{"formula": "C impurity in Al at T = 450 K", "xc": "ML-r²SCAN", "free energy of segregation to grain boundaries [eV]": -0.51}
{"formula": "Sr in Ag at 850 K", "xc": "ML-r²SCAN", "free energy of segregation to grain boundaries [eV]": -0.84}